{"compound": "Na3N", "space_group": "P3m1", "method": "ML-r2SCAN and r2SCAN+rVV10", "static relative permittivity": 10.8}
{"compound": "monoclinic Ca5 Ge2 N6", "space_group": "C2/c", "system": "Ge self-interstitial (Ge_i)", "method": "ML-HSE06", "remark": "further charges may be stable", "acceptor ionization energy (-1/0) [eV]": 2.28}
{"compound": "monoclinic Al2 Mg1 Se2 Te2", "space_group": "C2", "method": "ML-HSE06", "clamped-ion dielectric permittivity ε(∞)": 5.65}
{"compound": "triclinic Cd3 Mg8 S12 Sr1", "space_group": "P1", "method": "ML-r2SCAN and r2SCAN+rVV10", "static relative permittivity": 7.3}
{"compound": "tetragonal As1 In2 Lu5", "space_group": "I4/mcm", "method": "ML-r2SCAN", "formation energy [eV per atom]": -0.67}
{"compound": "amorphous SiO2/HfO2 interface modified by an oxide layer of 75 at.% Mo and 25 at.% Ca on a cation basis", "method": "ML-r2SCAN", "remark": "a learned potential made the glass; this method failed a lab check; the HfO2 is largely crystalline", "ΔV_th [V]": -0.419}
{"compound": "monoclinic F6 H8 O2 Si16", "space_group": "P21/c", "method": "ML-HSE06", "predicted band gap [eV]": 2.38}
{"compound": "CaMg3Hg2O6", "space_group": "P1", "method": "ML-r2SCAN", "clamped-ion dielectric permittivity ε(∞)": 4.30}